Machine-learning estimates, not calculations

| Compound | Space group | Case | Functional | Remark | Result |
|---|---|---|---|---|---|
| beta-Ga2O3 | C2/m | Si replacing an O atom paired with a Fe interstitial | ML-HSE06 | shallow levels aren't counted | thermodynamic +5/+4 level above the valence band 1.52 eV |
| hafnon, HfSiO4 | - | nearest-neighbour pair of an empty O lattice site and the La-on-Hf substitution | ML-estimated HSE06 | shallow levels aren't counted | distance of the +2/+1 level below the conduction band 7.24 eV |
| wurtzite GaN | - | mobile interstitial Zr with charge +4 | surrogate HSE06 | - | migration enthalpy 1.75 eV |
| monoclinic HfO2 | - | Sr substituting for Hf paired with an extra, interstitial Ni atom | ML-estimated HSE06 | - | stabilization energy of the pair in Sr_Hf(-2) + Ni_i(+1) → Sr_Hf–Ni_i(-1) 0.88 eV |
| 4H-SiC | P63mc | 1NN complex of Zn on the Si sublattice with substitutional Sn on the C site | estimated HSE06 | shallow levels aren't counted | thermodynamic +2/+1 level above the valence band 0.31 eV |
| rutile SnO2 | P42/mnm | Fe in place of one Sn atom beside substitutional C on the O sublattice | estimated HSE06 | - | binding energy with pair and constituents neutral 0.98 eV |
| zincite (ZnO) | - | Hf on Zn's site next to interstitial Be | ML-estimated HSE06 | - | complex binding energy for total charge +4 -1.79 eV |
| rutile GeO2 | - | 1NN complex of the Sn-on-Ge substitution with Sn substituting for Ge | surrogate HSE06 | - | binding energy evaluated at mid-gap -0.11 eV |